La4TiIn2 (space group R-3m, #166) by ML-r2SCAN -> resistivity times mean free path along worst axis 41.8 ×10⁻¹⁶ Ω m²
Zn3Ga10Pt3 (space group P63/mmc) by ML-r2SCAN -> resistivity times mean free path along worst axis 22.1 ×10⁻¹⁶ Ω m²
La3Cu4Sn4 (space group Immm) by ML-r2SCAN -> resistivity times mean free path along worst axis 59 ×10⁻¹⁶ Ω m²
La21Y3Ga4Bi8 (space group R-3m) by ML-r2SCAN -> resistivity times mean free path along worst axis 47.2 ×10⁻¹⁶ Ω m²
Ba2NiRuTe6 (space group P2_1, #4) by ML-r2SCAN -> resistivity times mean free path along worst axis 183 ×10⁻¹⁶ Ω m²
Mg4La3Ge4 (space group Immm) by ML-r2SCAN -> resistivity times mean free path along worst axis 56 ×10⁻¹⁶ Ω m²
Sr5Y2Hg2Ir3O (space group P3m1) by ML-r2SCAN -> resistivity times mean free path along worst axis 51 ×10⁻¹⁶ Ω m²
PuNBr (space group P4/nmm, #129) by ML-r²SCAN+rVV10 -> resistivity times mean free path along worst axis 345 ×10⁻¹⁶ Ω m²